| compound | symmetry | case | method | remark | result |
|---|---|---|---|---|---|
| Ag2HgGeTe2S2 | C2 | point defect H_S | ML-r²SCAN+rVV10 with HSE06 band edges | further charges may be stable | (+/0) CTL above the VBM 0.75 eV |
| Sr3Po3H5Pd3I7 | P21/c | - | ML-r²SCAN+rVV10 | - | formation energy from the elements -0.85 eV atom⁻¹ |
| Bi6RuO12 | P-1 | O vacancy (V_O) diffusion, path: the easiest | ML-r²SCAN on a learned potential's paths | - | migration barrier 0.82 eV |
| Mn7(HAsO4)4(AsO4)2 | P-1 | - | ML-r²SCAN+U | - | me* 0.43 mₑ |
| Sc7MoB24O48 | P1 | (201) surface, from the bulk band edges | ML-HSE06 | - | E_vac − E_VBM 6.58 eV |
| PtWN2 | P63mc | Pt migration by the interstitial mechanism, path: the easiest | ML-r²SCAN on a learned potential's paths | - | migration barrier 1.14 eV |
| LaxBi1−xInO3 (x = 0.5)/strontium hafnate heterojunction, pseudomorphic on SrHf0.75Ti0.25O3(001) | - | - | an ML model of a dielectric-dependent hybrid + SOC | this method failed a lab check | hole barrier from La0.5Bi0.5InO3 into SrHfO3 1.14 eV |
| Re3B/silicon(001) Schottky junction, with interfacial Ga | - | - | ML-r²SCAN with HSE06 band edges | this method failed a lab check | Schottky barrier to the conduction band 0.57 eV |